According to ML-r2SCAN with HSE06 band edges, Hf2Cu on AlP(001) (remark: this method failed a lab check) has an n-type SBH of 0.42 eV.
According to ML-r2SCAN with HSE06 band edges, O-terminated diamond (111) covered by YGa₂ (remark: this method failed a lab check) has an n-type SBH of 4.42 eV.
At the ML-r2SCAN with HSE06 band edges level, NbAl3 on Si(111), with segregated Se (remark: this method failed a lab check) shows an n-type SBH of 0.42 eV.
At the ML-r2SCAN with HSE06 band edges level, BP (110) covered by Ag₃Sn (remark: this method failed a lab check) shows an n-type SBH of 1.34 eV.
According to ML-r2SCAN with HSE06 band edges, Ge (110) covered by TiCo₃ (remark: this method failed a lab check) has an n-type SBH of 0.48 eV.
According to ML-r2SCAN with HSE06 band edges, Hf5Si3 on AlGaN2(0001) (remark: this method failed a lab check) has an n-type SBH of 0.71 eV.
According to ML-r2SCAN with HSE06 band edges, 6H-SiC (0001̄) covered by YGe (remark: this method failed a lab check) has an n-type SBH of 2.03 eV.
At the ML-r2SCAN with HSE06 band edges level, β-Ga₂O₃ (100) covered by Zn (remark: this method failed a lab check) shows an n-type SBH of 0.32 eV.
At the ML-r2SCAN with HSE06 band edges level, NbAu2 on InAlAs2(110) (remark: this method failed a lab check) shows an n-type SBH of 0.62 eV.
At the ML-r2SCAN with HSE06 band edges level, AlGaN₂ (0001) covered by Ti₃Sb (remark: this method failed a lab check) shows an n-type SBH of 0.87 eV.
According to ML-r2SCAN with HSE06 band edges, c-BN (001) covered by Pt₃Zn (remark: this method failed a lab check) has an n-type SBH of 3.57 eV.
At the ML-r2SCAN with HSE06 band edges level, diamond (110) covered by Y₅Ge₃ (remark: this method failed a lab check) shows an n-type SBH of 4.12 eV.
At the ML-r2SCAN with HSE06 band edges level, AlGaSb₂ (001) covered by Ti₂Pd₃ (remark: this method failed a lab check) shows an n-type SBH of 0.50 eV.
At the ML-r2SCAN with HSE06 band edges level, SiGe (110) covered by YSe (remark: this method failed a lab check) shows an n-type SBH of 0.93 eV.
At the ML-r2SCAN with HSE06 band edges level, Ga₂AsSb (001) covered by NiZn (remark: this method failed a lab check) shows an n-type SBH of 0.10 eV.
At the ML-r2SCAN with HSE06 band edges level, diamond (100) covered by ScB₂ (remark: this method failed a lab check) shows an n-type SBH of 4.09 eV.